Surrogate-model predictions

- ZnO, lithium-carbon pair (Li_Zn–C_O): surrogate HSE association energy (C_O (q = 0) + Li_Zn (q = -1) → (C_O-Li_Zn) (q = -1), isolated defects minus complex) -0.15 eV
- β-Ga2O3 (space group C2/m), scandium diffusing interstitially, triply positive: estimated HSE migration barrier 0.92 eV
- Si, manganese-germanium pair (Mn_i–Ge_Si): ML-HSE (remark: shallow levels aren't counted) ε(2+/+) − E_v 0.34 eV
- MgO, titanium–vacancy pair moving on the magnesium sublattice, doubly negative: ML-estimated HSE migration barrier 2.52 eV
- monoclinic ZrO2, titanium-indium pair (Ti_Zr–In_Zr): estimated HSE association energy (Fermi energy at the conduction band edge, isolated defects minus complex) -0.23 eV
- 4H-SiC (space group P63mc), manganese-lithium pair (Mn_i–Li_i): ML-HSE association energy (Fermi energy at the conduction band edge, isolated defects minus complex) 1.2 eV
- ferroelectric orthorhombic HfO2, vacancy-lutetium pair (Va_Hf–Lu_Hf): surrogate HSE association energy (neutral defects, isolated defects minus complex) 0.83 eV
- CuAu-I ordered InGaAs2 (space group P-4m2), Ta on Ga's site next to a vacancy of In, an ordered alloy: surrogate HSE association energy (Fermi energy at mid-gap, isolated defects minus complex) 1.03 eV
- GaN, phosphorus-aluminum pair (P_Ga–Al_Ga): estimated HSE association energy (Al_Ga (q = 0) + P_Ga (q = +2) → (Al_Ga-P_Ga) (q = +2), isolated defects minus complex) -0.03 eV
- corundum (Al2O3), nitrogen-beryllium pair (N_O–Be_Al): ML-estimated HSE (remark: shallow levels aren't counted) ε(0/-) − E_v 2.22 eV
- rhombohedral AlLaO3 (space group R-3c), iron diffusing interstitially, triply positive: ML-estimated r²SCAN migration barrier 2.14 eV
- cubic BAs (space group F-43m), Mg on B's site next to a vacancy of As: ML-estimated HSE (remark: shallow levels aren't counted) ε(0/-) − E_v 1.11 eV
- tetragonal TiSrO3, vacancy-chlorine pair (Va_O–Cl_O): surrogate HSE association energy (Cl_O (q = +1) + Va_O (q = +2) → (Cl_O-Va_O) (q = +3), isolated defects minus complex) 0.02 eV
- cubic Sc2O3 (space group Ia-3), Zr on Sc's site next to interstitial Ni: ML-estimated HSE association energy (Zr_Sc (q = +1) + Ni_i (q = +1) → (Zr_Sc-Ni_i) (q = +2), isolated defects minus complex) -0.24 eV
- hafnon (HfSiO4), carbon-arsenic pair (C_Hf–As_Hf): ML-predicted HSE (remark: shallow levels aren't counted) ε(2+/+) − E_v 0.4 eV
- GaP, tantalum-nitrogen pair (Ta_Ga–N_P): surrogate HSE association energy (neutral defects, isolated defects minus complex) 0.51 eV